Estimated by a model fitted to DFT

{"compound": "I4/mmm WSi2(101) on I-42d AgGaTe2(110)", "method": "surrogate r2SCAN+rVV10", "remark": "this method failed a lab check: work of separation", "ideal work of separation (W_sep) [J/m2]": 1.2}
{"compound": "hexagonal Re(0001) deposited on wurtz-stannite Cu₂HgSiS₄(010)", "method": "surrogate r2SCAN+rVV10", "remark": "this method failed a lab check: work of separation", "ideal work of separation (W_sep) [J/m2]": 1.8}
{"compound": "cubic Cu₃TaS₄(110) deposited on hexagonal GaN(112̄0)", "method": "surrogate r2SCAN+rVV10", "ideal work of separation (W_sep) [J/m2]": 0.9}
{"compound": "orthorhombic Cu₃Ge(100) deposited on monoclinic HfS₃(001)", "method": "surrogate r2SCAN+rVV10", "remark": "this method failed a lab check: work of separation", "ideal work of separation (W_sep) [J/m2]": 0.5}
{"compound": "tetragonal CdZnTe₂(100) [zincblende (110)] deposited on zircon-type HfSiO₄(101)", "method": "surrogate r2SCAN+rVV10", "ideal work of separation (W_sep) [J/m2]": 0.6}
{"compound": "α-Nd₂S₃(101) deposited on cubic ZnSe(110)", "method": "surrogate r2SCAN+rVV10", "ideal work of separation (W_sep) [J/m2]": 0.5}
{"compound": "P63/mmc Cr2AlC(0001) on Fm-3m CaF2(110)", "method": "surrogate r2SCAN+rVV10", "remark": "this method failed a lab check: work of separation", "ideal work of separation (W_sep) [J/m2]": 0.6}
{"compound": "stannite Cu₂CdSnTe₄(001) deposited on tetragonal AgLaOS(001)", "method": "surrogate r2SCAN+rVV10", "ideal work of separation (W_sep) [J/m2]": 0.9}
{"compound": "hexagonal Pd₂Si(112̄1) deposited on tetragonal TiAl(101)", "method": "surrogate r2SCAN+rVV10", "ideal work of separation (W_sep) [J/m2]": 3.6}
{"compound": "cubic Laves phase NdPt₂(110) deposited on orthorhombic Ti₆Ge₅(010)", "method": "surrogate r2SCAN+rVV10", "ideal work of separation (W_sep) [J/m2]": 3.5}
{"compound": "P63/mmc Mg(10-10) on P-3m1 Rb2PtC2(10-10)", "method": "surrogate r2SCAN+rVV10", "remark": "this method failed a lab check: work of separation", "ideal work of separation (W_sep) [J/m2]": 0.5}
{"compound": "hexagonal Tm(0001) deposited on cubic YMg(110)", "method": "surrogate r2SCAN+rVV10", "ideal work of separation (W_sep) [J/m2]": 2.2}
{"compound": "hexagonal Co(0001) deposited on tetragonal AgTcO₄(112)", "method": "surrogate r2SCAN+rVV10", "remark": "this method failed a lab check: work of separation", "ideal work of separation (W_sep) [J/m2]": 1.7}
{"compound": "cubic Ca(110) deposited on cubic Nb₃Ge(100)", "method": "surrogate r2SCAN+rVV10", "ideal work of separation (W_sep) [J/m2]": 2}
{"compound": "B2 TbMg(100) deposited on tetragonal TaP(001)", "method": "surrogate r2SCAN+rVV10", "ideal work of separation (W_sep) [J/m2]": 3.6}
{"compound": "Fm-3m Co2MnGa(111) on Cmcm Y3Ge4(001)", "method": "surrogate r2SCAN+rVV10", "ideal work of separation (W_sep) [J/m2]": 3.4}
{"compound": "I4/mcm BaTe2(101) on P63mc InN(10-10)", "method": "surrogate r2SCAN+rVV10", "ideal work of separation (W_sep) [J/m2]": 1.5}
{"compound": "tetragonal TiSb₂(110) deposited on fluorite-type DyH₂(111)", "method": "surrogate r2SCAN+rVV10", "ideal work of separation (W_sep) [J/m2]": 1.6}
{"compound": "Bi(0001)/BeO(112̄0) (wurtzite type)", "method": "surrogate r2SCAN+rVV10", "remark": "this method failed a lab check: a work of adhesion's change between two substrates", "separation work [J/m2]": 0.3}
{"compound": "Pm-3m NiAl(110) on P-62m TaN(10-11)", "method": "surrogate r2SCAN+rVV10", "ideal work of separation (W_sep) [J/m2]": 2.7}
{"compound": "cubic Laves phase ZrW₂(111) deposited on cubic ScSe(100)", "method": "surrogate r2SCAN+rVV10", "ideal work of separation (W_sep) [J/m2]": 2.3}
{"compound": "P6/mmm TaB2(10-11) on Fd-3m Ge(110)", "method": "surrogate r2SCAN+rVV10", "remark": "this method failed a lab check: work of separation", "ideal work of separation (W_sep) [J/m2]": 2}
{"compound": "TiSi₂(010) (Fddd) deposited on tetragonal Nb₃B₂(100)", "method": "surrogate r2SCAN+rVV10", "ideal work of separation (W_sep) [J/m2]": 4.2}
{"compound": "hexagonal TaB₂(0001) deposited on orthorhombic Mo₂C(010)", "method": "surrogate r2SCAN+rVV10", "ideal work of separation (W_sep) [J/m2]": 5.4}